compound & space group & theory & bulk modulus K [GPa] \\
\hline
Ag$_{2}$RbO$_{3}$ & P$\bar{3}$m1, trigonal & ML-r2SCAN & 46.8 \\